Machine-learning estimates for possibly hypothetical materials

an ML model of the study of adsorption in HSE06+D4 (starting from r²SCAN's structures) run on BaPb(AlO₃)₂(101̄4) slab (space group R3̄) finished: ΔE_ads of H (HSE06-D4) = -1.85 eV
ML-r²SCAN with HSE06 band edges run on Ra2SrSc2O6 (space group I4/mmm), interstitial Sr, in the growth that favours it most (remark: further charges may be stable) finished: formation energy for EF in the middle of the band gap = 0.81 eV
ML-r²SCAN+rVV10 run on PbSb₂I₄ (2L) (remark: this method failed a lab check) finished: energy per unit area required to separate the layers = 0.208 J/m²
ML-GGA-PBEsol run on Sc2Th5S8 (space group Immm), (010) surface finished: WF = 2.55 eV
ML-r²SCAN run on Nb₂RhPt(112) slab (space group I4/mmm) finished: surface energy per unit area = 2.36 J/m²
ML-r²SCAN+rVV10 run on GaAlSb2 (space group Pmc21) finished: bulk modulus B = 56 GPa
ML-r²SCAN+rVV10 run on IrGe₄(101̄0)/SnO₂(110) (remark: this method failed a lab check) finished: work per unit area to separate the interface into two free surfaces = 1.64 J/m²
ML-r²SCAN run on MgTiPd2 (space group Fm-3m) finished: bulk modulus B = 136 GPa
ML-HSE06 with spin–orbit coupling run on InGaAs (In fraction 0.125)/ZnSe on ZnSe(001) (remark: this method failed a lab check) finished: band offset VBM(In₀.₁₂₅Ga₀.₈₇₅As) − VBM(ZnSe) = 0.96 eV
ML-r²SCAN run on ZnAl2SnN4 (space group Pmn21), (100) surface finished: surface energy per unit area = 2.07 J/m²
ML-r²SCAN run on PbZn2O4 (space group Imma) (remark: without LO-TO splitting) finished: highest-frequency Γ mode without LO–TO splitting = 597 cm-1
ML-r²SCAN run on β-Li₃BN₂, at T = 300 K finished: monoisotopic lattice thermal conductivity = 3.3 W/(m K)
ML-r²SCAN run on SrPtIn3 (space group Pnma) finished: free-carrier plasma frequency = 3.68 eV
ML-HSE run on SrLaIn2B3O10 (space group P21/c), (010) surface, from the bulk band edges finished: valence band maximum below the vacuum level = 7.59 eV
ML-r²SCAN run on YZr₂C₃ (space group Immm) finished: bulk modulus B = 187 GPa
ML-r²SCAN+rVV10 run on Sc₂C(011̄1)/ZnAs(010) (remark: this method failed a lab check) finished: work per unit area to separate the interface into two free surfaces = 1.91 J/m²